crystal; functional; electron injection barrier [eV]
TiN(001)–fluorite-type CeO₂(111) interface; ML-r²SCAN+rVV10 with HSE06 band edges; 0.72
Pd(111)–Si₃N₄(101̄0) (β-silicon nitride type) interface; ML-r²SCAN+rVV10 with HSE06 band edges; 4.02
Sn(100)–β-NaFeO2-type LiGaO₂(010) interface; ML-r²SCAN+rVV10 with HSE06 band edges; 1.43
Nb(110)–rutile-type MgF₂(100) interface; ML-r²SCAN+rVV10 with HSE06 band edges; 2.48